compound  space group  method  lowest volume plasmon energy Ep [eV]
Mg4Ga3Zr  R-3m  ML-DFT (r2SCAN)  13.6
Sn3RhLa2  Pmm2, #25  ML-DFT (r2SCAN)  12.6
TiMn3Pt2C2  P3m1  ML-DFT (r2SCAN)  12.3
Ca4YGa8Ni9Au2  P4/mmm  ML-DFT (r2SCAN)  13.2
ordered CaLa3Al1.5Ga0.5Cu10  Cmme, #67  ML-DFT (r2SCAN)  12.3
BaSr3  P4/mmm  ML-DFT (r2SCAN)  4.2
Al3Zn3Mg  P63/m, #176  ML-DFT (r2SCAN)  13.6
Zn4CoMn  C2/m, #12  ML-DFT (r2SCAN)  14.0
ordered Ba0.5Ca0.5Si  Amm2, #38  ML-DFT (r2SCAN)  11.5
Ag2RuCa8  Cm, #8  ML-DFT (r2SCAN)  8.5
LaInMn  P-6m2  ML-DFT (r2SCAN)  11.9
Pd2SmN2  I4/mmm, #139  ML-DFT (r2SCAN)  11.3
Pd10Ag3In3Ca12  P-1, #2  ML-DFT (r2SCAN)  9.5
NbPd3Sr2Ge4  P-4m2, #115  ML-DFT (r2SCAN)  14.1
SnAg6InNb2  I4/mmm, #139  ML-DFT (r2SCAN)  11.4
Sr2CaAu2  P4/mbm  ML-DFT (r2SCAN)  5.9